## AuPO4 [C2/c, no. 15]
ML-r²SCAN results
remark: without LO-TO splitting
highest phonon wavenumber at q = 0 (without LO–TO splitting): 1080 cm^-1

## Cu2MoS4 [I-42m, no. 121]
ML-r2SCAN+rVV10 results
remark: without LO-TO splitting
highest phonon wavenumber at q = 0 (without LO–TO splitting): 462 cm^-1

## ordered Mg0.25Cd0.75CO3 [R-3, no. 148]
ML-r²SCAN results
remark: without LO-TO splitting
highest phonon wavenumber at q = 0 (without LO–TO splitting): 1451 cm^-1

## Cu10PSe18 [Pa-3, no. 205]
ML-HSE06 results
remark: without LO-TO splitting
highest phonon wavenumber at q = 0 (without LO–TO splitting): 303 cm^-1

## As2MoO6 [Aea2, no. 41]
ML-HSE06 results
remark: without LO-TO splitting
highest phonon wavenumber at q = 0 (without LO–TO splitting): 1017 cm^-1

## perovskite YScO3
ML-r²SCAN results
remark: without LO-TO splitting
highest phonon wavenumber at q = 0 (without LO–TO splitting): 672 cm^-1

## BeTiSi3O9 [P-6c2, no. 188]
ML-r²SCAN results
remark: without LO-TO splitting
highest phonon wavenumber at q = 0 (without LO–TO splitting): 1204 cm^-1

## ordered BeSe0.25S0.75 [Pmn21, no. 31]
ML-HSEsol results
remark: without LO-TO splitting
highest phonon wavenumber at q = 0 (without LO–TO splitting): 669 cm^-1

## Ba2SiP2 [P21/c, no. 14]
ML-r2SCAN+rVV10 results
remark: without LO-TO splitting
highest phonon wavenumber at q = 0 (without LO–TO splitting): 487 cm^-1

## Pb(SO3)2 [P21/c, no. 14]
ML-r²SCAN results
remark: without LO-TO splitting
highest phonon wavenumber at q = 0 (without LO–TO splitting): 1139 cm^-1

## LaBiLi2Se2S2 [P4mm, no. 99]
ML-r²SCAN results
remark: without LO-TO splitting
highest phonon wavenumber at q = 0 (without LO–TO splitting): 336 cm^-1

## C3H6N8 [P-1]
ML-r²SCAN results
remark: without LO-TO splitting
highest phonon wavenumber at q = 0 (without LO–TO splitting): 3380 cm^-1